# Learned estimates of DFT results for real and hypothetical materials (not simulated directly)

| Compound | Functional | Remark | Energy per unit area required to separate the layers [J/m2] |
|---|---|---|---|
| bilayer Li2Pb(OH)6 | ML-r2SCAN+rVV10 | this method failed a lab check | 0.51 |
| bilayer TiS5 | ML-r2SCAN+rVV10 | this method failed a lab check | 0.29 |
| bilayer LuTe3 | ML-r2SCAN+rVV10 | this method failed a lab check | 0.39 |
| bilayer ZrH2 | ML-r2SCAN+rVV10 | this method failed a lab check | 0.42 |
| bilayer NiPS3 | ML-r2SCAN+rVV10 | this method failed a lab check | 0.28 |
| bilayer Ta2NiS6 | ML-r2SCAN+rVV10 | this method failed a lab check | 0.33 |
| BL TaSe2Br2 (SG #12) | ML-r2SCAN+rVV10 | this method failed a lab check | 0.23 |
| bilayer ZrTe2I2 | ML-r2SCAN+rVV10 | this method failed a lab check | 0.23 |
| bilayer ZrMoS4 | ML-r2SCAN+rVV10 | this method failed a lab check | 0.32 |
| bilayer NiS | ML-r2SCAN+rVV10 | this method failed a lab check | 0.45 |
| bilayer Ni2PTe2 | ML-r2SCAN+rVV10 | this method failed a lab check | 0.36 |
| bilayer Cu3Se2O6Cl2 | ML-r2SCAN+rVV10 | this method failed a lab check | 0.27 |
| bilayer NbFeSe3 | ML-r2SCAN+rVV10 | this method failed a lab check | 0.32 |
| bilayer NiBr2 | ML-r2SCAN+rVV10 | this method failed a lab check | 0.22 |
| bilayer ZrNiTe5 | ML-r2SCAN+rVV10 | this method failed a lab check | 0.36 |
| bilayer WS2 | ML-r2SCAN+rVV10 | this method failed a lab check | 0.34 |